Surrogate-model predictions for real and hypothetical materials (not calculations)

## amorphous Al₂O₃ covered by crystalline SrC, interfacial oxygen 2 nm⁻²
ML-r2SCAN results
remark: a learned potential made the glass; this method failed a lab check
WF_eff: 3.28 eV

## Ba3Re on amorphous HfO2
ML-r2SCAN results
remark: a learned potential made the glass; this method failed a lab check
WF_eff: 3.24 eV

## crystalline V3TcN4 on amorphous HfO2 with 2 O/nm² between them
ML-r2SCAN results
remark: a learned potential made the glass; this method failed a lab check
WF_eff: 4.68 eV

## amorphous ZrO₂ covered by Zn₃Sc
ML-r2SCAN results
remark: a learned potential made the glass; this method failed a lab check
WF_eff: 3.68 eV

## amorphous SiO₂ covered by AlRu
ML-r2SCAN results
remark: a learned potential made the glass; this method failed a lab check
WF_eff: 4.03 eV

## amorphous Al₂O₃ covered by crystalline Ru₃ScN₄
ML-r2SCAN results
remark: a learned potential made the glass; this method failed a lab check
WF_eff: 3.95 eV

## amorphous SiO₂ covered by V₃Zr
ML-r2SCAN results
remark: a learned potential made the glass; this method failed a lab check
WF_eff: 3.67 eV

## amorphous HfO₂ covered by largely disordered PbZn, interfacial oxygen 2 nm⁻²
ML-r2SCAN results
remark: a learned potential made the glass; this method failed a lab check
WF_eff: 4.40 eV

## In3Ti on amorphous ZrO2
ML-r2SCAN results
remark: a learned potential made the glass; this method failed a lab check
WF_eff: 3.93 eV

## amorphous ZrO₂ covered by crystalline NbTa, interfacial oxygen 4.5 nm⁻²
ML-r2SCAN results
remark: a learned potential made the glass; this method failed a lab check
WF_eff: 3.76 eV

## Ni3Mg on amorphous HfO2
ML-r2SCAN results
remark: a learned potential made the glass; this method failed a lab check
WF_eff: 3.75 eV

## amorphous HfO₂ covered by HfPd
ML-r2SCAN results
remark: a learned potential made the glass; this method failed a lab check
WF_eff: 3.59 eV